We used a machine-learned model to estimate what the named method would give for every value below; these are not calculations or measurements. Some random noise has been added.

Method: ML-r2SCAN+rVV10; property: relaxed film-substrate work of separation; structure: a layer of Cu(111) on a substrate of baddeleyite-type HfO2(-111) with Cl at a coverage of 0.44 ML sandwiched between them (remark: this method failed a lab check: a work of adhesion's change between two substrates); value: about 0.4 J/m^2.
Q: What is the ML-r2SCAN relaxed work of separation (impurity left on the energetically preferred surface) for In(101) in contact with MgF2(110) across an interface containing an amount of C equivalent to 0.55 ML (remark: not checked against measurements)? A: 0.3 J/m^2.
Applied to interstitial Hf next to interstitial Ru in zinc-blende GaSb (F-43m), ML-HSE06 gives the binding energy of the complex (neutral pair from neutral constituents, energy released on pairing) as about 1.9 eV.
Based on ML-HSE06, the interstitial binding energy (relative to the existing neutral cluster and a distant neutral interstitial, positive if bound) for the defect in diamond-cubic Ge (Fd-3m) made by adding the Zr interstitial to a monovacancy with four B substituted in its first shell is estimated at 5.0 eV.
Turning to a pair made of Sr on the Hf site and F on the O site in HfSiO₄ (I4₁/amd), the ML-HSE06 binding energy (positive if they attract) (between neutral defects) amounts to 6.76 eV.
For the segregation energy (best interface site versus semiconductor bulk, negative values favour pile-up) of a single S atom replacing Si at an interface site in the RhGe (MnP type)/Si(100) stack (remark: an idealized interface), ML-r2SCAN yields -1.6 eV.
The ML-HSE06 value of the association energy (energy released on pairing, with all species neutral) for Cd occupying one W site as a nearest neighbour of the Li_W substitutional defect in ML WSe2 is 0.53 eV.
As for the Ru(0001)/B-terminated ZrB2(0001) interface with a sheet density of 1.0e15 B atoms per cm² (remark: this method has passed no lab check, and failed one on pairs that react), the relaxed separation work (lower of the values for leaving the impurity on the film or on the substrate) with ML-r2SCAN+rVV10 comes out at about 4.5 J/m^2.
